Surrogate-model predictions

C15 NdMg2 (100) with a cubic RuAl (110) overlayer was studied in ML-estimated r²SCAN+rVV10, where its work of separation equals 3 J/m².
L12 HfIr3 (100) with a fcc Au (100) overlayer was studied in ML-estimated r²SCAN+rVV10, where its work of separation equals 4.15 J/m².
Within ML-estimated r²SCAN+rVV10, TiSi2 (111) (C54 structure) with a Pd (111) overlayer (remark: this method has passed no lab check, and failed one on pairs that react) is found to have a work of separation of 3.97 J/m².
Within ML-estimated r²SCAN+rVV10, orthorhombic ZnGeN2 (100) with a hexagonal AlN (0001)B overlayer is found to have a work of separation of 3.17 J/m².
Within ML-estimated r²SCAN+rVV10, tetragonal BiOCl (001) with a cubic ScPtSb (100) overlayer is found to have a work of separation of 0.51 J/m².
Within ML-estimated r²SCAN+rVV10, orthorhombic TlAgTe (001) with a cubic PbS (111) overlayer is found to have a work of separation of 0.64 J/m².
cubic TaC (100) with a rock-salt InTe (100) overlayer was studied in ML-estimated r²SCAN+rVV10, where its work of separation equals 1.27 J/m².
Im-3m Mo(100) on P42/mnm CrO2(100) was studied in ML-estimated r²SCAN+rVV10, where its work of separation equals 3.22 J/m².
tetragonal Cu2ZnSiTe4 (001) with a monoclinic Li3TaO4 (001) overlayer was studied in ML-estimated r²SCAN+rVV10, where its work of separation equals 0.68 J/m².
B2 PrMg (100) with a fcc Cu (110) overlayer was studied in ML-estimated r²SCAN+rVV10, where its work of separation equals 2.4 J/m².
orthorhombic ScGe2 (021) with a tetragonal PaAs2 (001) overlayer was studied in ML-estimated r²SCAN+rVV10, where its work of separation equals 1.4 J/m².
Within ML-estimated r²SCAN+rVV10, cubic TiW (110) [bcc (110)] with a D88 Ti5Si3 (10-10) overlayer is found to have a work of separation of 4.5 J/m².
Within ML-estimated r²SCAN+rVV10, cubic RuAl (110) with a trigonal Ta2C (01-11) overlayer is found to have a work of separation of 4.43 J/m².
Within ML-estimated r²SCAN+rVV10, tetragonal CoPt (101) with a cubic HfW2 (111) overlayer is found to have a work of separation of 5.22 J/m².
β-MoTe2 (001) with a cubic ScPt3 (111) overlayer was studied in ML-estimated r²SCAN+rVV10, where its work of separation equals 1.38 J/m².
P63/mmc Cd(10-11) on P63/mmc BaAgP(10-10) was studied in ML-estimated r²SCAN+rVV10 (remark: this method failed a lab check: work of separation), where its work of separation equals 1.17 J/m².